Output of a DFT surrogate for possibly hypothetical materials (not calculations):

## SrTiGa2Ge5RuAu4 (P4mm, No. 99)
ML-r²SCAN results
shear modulus: 32.7 GPa

## Y3Pt3Ge8 (yttrium platinum germanide) (Amm2, No. 38)
ML-r²SCAN results
bulk modulus: 109 GPa

## Co contact on β-Ga2O3(-201)
ML-r2SCAN with HSE06 band edges results
remark: this method failed a lab check
electron barrier: 0.68 eV

## amorphous Hf0.66Mg0.31Si0.03O0.676N0.676
ML-r2SCAN+rVV10 results
remark: a learned potential made the glass
Young's modulus: 153 GPa

## amorphous Si59B34Cu7 oxynitride with 59% N
ML-r2SCAN+rVV10 results
remark: a learned potential made the glass
formation energy: -1.60 eV/atom

## Re6Sn3Pb2O21 (rhenium tin lead oxide) (P3_121, No. 152)
ML-r²SCAN results
static permittivity: 28.1

## LiBiSe2 (Fdd2)
ML-HSE06 with spin-orbit coupling results
predicted band gap: 0.72 eV

## amorphous Hf34Te42Se24
ML-r²SCAN results
remark: a learned potential made the glass
static dielectric constant: 19.5

## CsK2Au3Sb2 (cesium potassium gold antimonide) (R-3m, No. 166), oxygen interstitial
an ML model of the study of a defect (r2SCAN+rVV10, against HSE06's band edges) results
remark: further charges may be stable
defect's formation energy in mid-gap, under the growth that favours it: 1.19 eV

## CaSmMgNbO6 (Pc), Li on Mg's site
ML-r2SCAN with HSE06 band edges results
remark: further charges may be stable; 4f levels left out
transition level above valence band (0/-1): 1.04 eV

## Rb2MnS2 (rubidium manganese sulfide) (Ibam, No. 72)
ML-r2SCANh results
static permittivity: 7.0

## amorphous Ge84N16 oxynitride with 27% N
ML-r2SCAN+rVV10 results
remark: a learned potential made the glass
density: 4.13 g/cm³

## SrTeSe2 (Pm, No. 6)
ML-r²SCAN results
shear modulus: 16.5 GPa

## ScIr contact on 4H-SiC(000-1)
ML-r2SCAN with HSE06 band edges results
remark: this method failed a lab check
electron barrier: 1.75 eV

## ScAu3Se3 (scandium gold selenide) (R-3, No. 148), (0001) facet
ML-r²SCAN results
ionization potential: 5.60 eV

## a-P0.6In0.4O2.1/GaN interface
ML-r2SCAN with hybrid band edges results
remark: a learned potential made the glass; this method failed a lab check
electron barrier: 1.55 eV

## ZrMnCuSi2 (zirconium manganese copper silicide) (I-4m2, No. 119)
ML-HSE06 results
predicted band gap: 0.00 eV

## ZnMnGa4S8 (zinc manganese gallium sulfide) (P-4, No. 81), ruthenium interstitial
an ML model of the study of a defect (r2SCAN+rVV10, against HSE06's band edges) results
remark: further charges may be stable
defect's formation energy in mid-gap, under the growth that favours it: 2.98 eV

## C3H16V2N2O8 (C2/c, No. 15)
ML-HSE06 results
predicted band gap: 4.75 eV

## ordered Mg0.5Cd0.5Te (P3m1, No. 156), iridium at the magnesium position, in the growth that favours it most
ML-r2SCAN+rVV10 with HSE06 band edges results
remark: further charges may be stable
formation energy with Fermi level in mid gap: 2.35 eV

## Zr5Ge3O16 (P-4)
ML-r²SCAN results
hole mass: 5.5 m_e

## TiNbO4 (titanium niobium oxide) (I4_1md, No. 109), (112) facet
ML-r2SCAN+U+rVV10 results
ionization potential: 5.05 eV

## Zn71Bi4Si25 glass
ML-r2SCAN+rVV10 results
remark: a learned potential made the glass
formation energy: 0.18 eV/atom

## Sr2ZnHfSe5 (Aem2)
ML-HSE06 results
predicted band gap: 1.31 eV

## Co-V-Ru compound CoV2Ru (Immm, No. 71), neutral vacancy on the ruthenium sublattice, Ru-rich
ML-r²SCAN results
defect formation energy: 2.83 eV

## MgBa2AsN (Cmc2_1, No. 36), (130) facet
ML-r2SCAN+rVV10 results
ionization potential: 2.56 eV

## RbAs3O8 (P2_1/m, No. 11)
ML-r²SCAN results
hole mass: 4.4 m_e

## NH4GaSiO4 (Pna2_1, No. 33)
ML-r²SCAN results
mean electron mass: 0.48 electron masses

## amorphous Ta52As24In24
ML-r2SCAN with HSE06's shift results
remark: a learned potential made the glass; this method failed a lab check
predicted Tauc gap: 2.21 eV

## amorphous La46Si32Ta22 oxynitride with 10% N
ML-r²SCAN results
remark: a learned potential made the glass
predicted gap with tail states: 3.62 eV

## 1L-SnO/Au(110)
ML-r2SCAN+rVV10 with HSE06 band edges results
remark: this method failed a lab check
electron barrier: 1.60 eV

## KLiGa2Ti4O12 (C2/c)
ML-r2SCAN+rVV10 results
bulk modulus: 84 GPa